Machine-learning estimates, not calculations

monoclinic zirconium(IV) oxide, Zr interstitial next to a Se atom occupying an O lattice site by ML-predicted HSE06 → binding energy Eb for (Se_O–Zrᵢ) (q = +4) from Se_O (q = 0) + Zrᵢ (q = +4) (positive means attraction) 0.57 eV
zinc-blende SiGe (space group F-43m), Ca on Si's site next to Sc on Ge's site, an ordered alloy by estimated HSE06 → binding energy Eb for (Ca_Si–Sc_Ge) (q = -1) from Ca_Si (q = 0) + Sc_Ge (q = -1) (positive means attraction) 0.48 eV
alpha-germanium, H at an interstitial site next to a substitutional Cl dopant by estimated HSE06 (remark: shallow levels aren't counted) → ε(+/0) − Ev 0.45 eV
wurtzite aluminium nitride, Mn atom occupying an Al lattice site next to a Br atom occupying a N lattice site by ML-estimated HSE06 (remark: shallow levels aren't counted) → ε(+/0) − Ev 4.74 eV
indium gallium zinc oxide (space group P2/m, No. 10), W atom occupying an In lattice site next to a F atom occupying an O lattice site, atomically ordered alloy by ML-estimated HSE06 (remark: shallow levels aren't counted) → ε(4+/3+) − Ev 1.73 eV
tin(II) oxide (space group P4/nmm, No. 129), Ge diffusing interstitially, tetragonal, 4+ charge state by ML-estimated r²SCAN → migration barrier 1.19 eV
GaP (space group F-43m), vanadium migration by the interstitial mechanism, zinc-blende, charge +2 by surrogate r²SCAN → migration barrier 1.51 eV
C (space group Fd-3m), Cr migration by the interstitial mechanism, diamond-cubic, charge +1 by estimated HSE06 → migration barrier 1.87 eV
zinc blende gallium monoarsenide (space group F4̄3m, No. 216), Mn at an interstitial site next to a vacancy on the As sublattice by surrogate HSE06 (remark: shallow levels aren't counted) → ε(+/0) − Ev 0.58 eV
zircon (ZrSiO₄), vacancy on the Zr sublattice next to a Sc atom occupying a Zr lattice site by ML-HSE06 (remark: shallow levels aren't counted) → Ec − ε(0/-) 5.11 eV
MgO (space group Fm-3m), Ba on Mg's site next to Li on Mg's site by ML-HSE06 → binding energy Eb for (Ba_Mg–Li_Mg) (q = 0) from Ba_Mg (q = +1) + Li_Mg (q = -1) (positive means attraction) 1.01 eV
GaN (space group P63mc), Mn migration by the vacancy mechanism, wurtzite, on Ga's site, paired with a vacancy of Ga, charge -2 by ML-r²SCAN → migration barrier 2.35 eV
c-diindium trioxide, Mn at an interstitial site next to a W atom occupying an In lattice site by ML-HSE06 (remark: shallow levels aren't counted) → ε(4+/3+) − Ev 1.33 eV
rutile tin(IV) oxide (space group P4₂/mnm, No. 136), Li atom occupying a Sn lattice site next to an Al atom occupying a Sn lattice site by surrogate HSE06 (remark: shallow levels aren't counted) → ε(3-/4-) − Ev 2.6 eV
c-elemental silicon, substitutional As dopant next to a substitutional Ag dopant by ML-estimated HSE06 → binding energy Eb for (Ag_Si–As_Si) (q = -1) from Ag_Si (q = -2) + As_Si (q = +1) (positive means attraction) 1.35 eV
sapphire (aluminum(III) oxide), C at an interstitial site next to a Na atom occupying an Al lattice site by ML-HSE06 (remark: shallow levels aren't counted) → ε(2-/3-) − Ev 6.15 eV
monoclinic HfO2 (space group P21/c), F on O's site next to interstitial vanadium (V, which isn't a vacancy) by ML-predicted HSE06 → binding energy Eb for (F_O–vanadiumᵢ) (q = +3) from F_O (q = +1) + vanadiumᵢ (q = +2) (positive means attraction) -0.46 eV
molybdenite (moly disulfide) (space group P6₃/mmc, No. 194), Si atom occupying a Mo lattice site next to a Ge atom occupying a Mo lattice site by estimated HSE06 (remark: shallow levels aren't counted) → ε(0/-) − Ev 0.11 eV
carborundum (space group P6₃mc, No. 186), V_Si-mediated Zn_Si diffusion, 4H, neutral charge state by ML-HSE06 → migration barrier 5.26 eV
h-BN (space group P63/mmc), F on N's site next to Ta on B's site by ML-predicted HSE06 → binding energy Eb for (F_N–Ta_B) (q = +4) from F_N (q = +2) + Ta_B (q = +2) (positive means attraction) -1.79 eV
gallium(III) antimonide-I, Cu at an interstitial site next to a B atom occupying a Ga lattice site by surrogate HSE06 → binding energy Eb for (B_Ga–Cuᵢ) (q = +1) from B_Ga (q = 0) + Cuᵢ (q = +1) (positive means attraction) 0.05 eV
cubic boron monoarsenide, O atom occupying an As lattice site next to a F atom occupying an As lattice site by estimated HSE06 → binding energy Eb for neutral defects (positive means attraction) 1.13 eV
wurtzite zinc monoxide, vacancy on the Zn sublattice next to a Se atom occupying an O lattice site by ML-predicted HSE06 (remark: shallow levels aren't counted) → ε(2+/0) − Ev 1.02 eV
indium monophosphide (space group F4̄3m, No. 216), Ag diffusing interstitially, zinc-blende, 2+ charge state by ML-predicted HSE06 → migration barrier 0.64 eV
A-lanthanum sesquioxide, Ta atom occupying a La lattice site next to a Si atom occupying a La lattice site by estimated HSE06 → binding energy Eb for (Si_La–Ta_La) (q = +1) from Si_La (q = +1) + Ta_La (q = 0) (positive means attraction) 0.55 eV
rutile GeO2 (space group P42/mnm), Ga on Ge's site next to Ga on Ge's site by ML-estimated HSE06 → binding energy Eb for EF at midgap (positive means attraction) -0.44 eV
hafnium(IV) silicate (space group I4₁/amd, No. 141), Ar diffusing interstitially, zircon-type, neutral charge state by ML-estimated r²SCAN → migration barrier 0.17 eV
red copper oxide (space group Pn3̄m, No. 224), C diffusing interstitially, cuprite, 2+ charge state by ML-r²SCAN → migration barrier 1.06 eV
CaF2 (space group Fm-3m), Pt migration by the interstitial mechanism, fluorite-type, charge +1 by ML-estimated HSE06 → migration barrier 1.65 eV
ordered Hf₀.₅Zr₀.₅O₂ (space group Pc, No. 7), La atom occupying a Zr lattice site next to an As atom occupying an O lattice site, atomically ordered alloy by ML-predicted HSE06 → binding energy Eb for (As_O–La_Zr) (q = +2) from As_O (q = +3) + La_Zr (q = -1) (positive means attraction) 0.95 eV
sphalerite-type cadmium(II) telluride, Si atom occupying a Cd lattice site next to a Mn atom occupying a Cd lattice site by estimated HSE06 → binding energy Eb for neutral defects (positive means attraction) 0.59 eV
β-gallium sesquioxide, Mo atom occupying a Ga lattice site next to an Al atom occupying a Ga lattice site by ML-HSE06 (remark: shallow levels aren't counted) → ε(+/0) − Ev 3.13 eV